Estimates, from a fitted model

Columns: ML-estimated lattice constant c [nm]; ML-estimated volume modulus [GPa]; ML-estimated Debye temperature [kelvins]; ML-estimated thermal conductivity k [W/(m K)]
MoY [P-6m2]: 0.69 94 251 25
Pb7IF6 [P-6]: 0.80 43.9 149 9
Ta0.197Se2Br0.788 [P-3m1]: 0.81 17.4 145 1.0
Ba7Sc6Ga2O19 [P63/mmc]: 2.07 118 413 1.9
Gd2ZnSi2 [P4/mbm]: 0.477 84 343 8
AlH9C3 [P42/n]: 0.59 9.4 334 4.0
Zr2AlH4 [I4/mcm]: 0.77 108 519 19
Mo3Br4F4 [P-3m1]: 1.06 18.8 170 2.4